{"compound": "amorphous SiO2/HfO2 with an oxide layer of 50% Ac and 50% Tm", "method": "ML-r²SCAN", "remark": "a learned potential made the glass; this method failed a lab check; the HfO2 is largely crystalline", "threshold-voltage change (ΔVTH) [V]": -0.433}
{"compound": "amorphous SiO2/HfO2 interface modified by an oxide layer of 50 at.% Ac and 50 at.% Al on a cation basis", "method": "ML-r²SCAN", "remark": "a learned potential made the glass; this method failed a lab check; the HfO2 is largely crystalline", "threshold-voltage change (ΔVTH) [V]": -0.337}
{"compound": "amorphous SiO2/HfO2 interface modified by an oxide layer of 75 at.% La and 25 at.% V on a cation basis", "method": "ML-r²SCAN", "remark": "a learned potential made the glass; this method failed a lab check; the HfO2 is largely crystalline", "threshold-voltage change (ΔVTH) [V]": -0.502}
{"compound": "amorphous SiO2/HfO2 interface modified by an oxide layer of 50 at.% Ba and 50 at.% Cs on a cation basis", "method": "ML-r²SCAN", "remark": "a learned potential made the glass; this method failed a lab check; the HfO2 is largely crystalline", "threshold-voltage change (ΔVTH) [V]": -1.845}
{"compound": "amorphous SiO2/HfO2 with an oxide layer of 50% Al and 50% B", "method": "ML-r²SCAN", "remark": "a learned potential made the glass; this method failed a lab check; the HfO2 is largely crystalline", "threshold-voltage change (ΔVTH) [V]": 0.027}
{"compound": "amorphous SiO2/HfO2 interface modified by an oxide layer of 75 at.% P and 25 at.% Ce on a cation basis", "method": "ML-r²SCAN", "remark": "a learned potential made the glass; this method failed a lab check; the HfO2 is largely crystalline", "threshold-voltage change (ΔVTH) [V]": -0.635}
{"compound": "amorphous SiO2/HfO2 gate stack with 3.6×10¹⁴ cations/cm² in its UO_x dipole layer", "method": "ML-r²SCAN", "remark": "a learned potential made the glass; this method failed a lab check; the HfO2 is largely crystalline", "threshold-voltage change (ΔVTH) [V]": -0.257}
{"compound": "amorphous SiO2/HfO2 interface modified by an oxide layer of 50 at.% Gd and 50 at.% Ti on a cation basis", "method": "ML-r²SCAN", "remark": "a learned potential made the glass; this method failed a lab check; the HfO2 is largely crystalline", "threshold-voltage change (ΔVTH) [V]": -0.221}